Predictions of a model fitted to DFT (not first-principles results).

We ran ML-r2SCAN+U+rVV10 on ZnTiMo(PO4)3 (space group R3c) and found that its net magnetization is 0.093 T. When CdSe (space group Pa-3) is calculated with ML-hybrid DFT (HSE06), the estimated band gap with SOC is 1.17 eV.